Estimates, from a fitted model

Columns: ML-estimated volume per atom [Å³]; ML-estimated enthalpy of formation from the elements [eV/atom]
Na3PaHO2F7 13.0, -2.98
cubic Zn2H8U3N2O12 (P2_13, No. 198) 11.1, -1.87
Pu5Co3 19.3, -0.19
MnU2In 21, -0.12
K2UGe2O9 16.4, -2.40
Rb3BaU5Au3S14 26, -1.53
C6H4O5Np2S4 15.1, -1.01
Ag2UO4 14.5, -1.97
Li2U4Mo4O25 15.1, -2.58
Pu3Hg4 (R-3) 25, -0.43
PaCl3O 25, -2.61
UTi4O12 11.9, -3.23
K4USi3O11 15.7, -2.95
As0.2Sb1.8Th2S7 25, -1.33
KUN 22, -0.77
KCeLu2U2O11 14.2, -3.56
NpRuGe 18.5, -0.55
Th0.92Ba0.08Pd3 18.4, -0.86
B1 calcium polonide 35, -1.58
Rb2ThAs3Se9 30, -0.78
Dy2UTi2CoAs4 19.3, -1.11
cubic NpAu2 (Fd-3m, No. 227) 21, -0.50
Na3UHO4 13.2, -2.39
triclinic U3Li2Cl4O20 (P-1, No. 2) 15.1, -1.53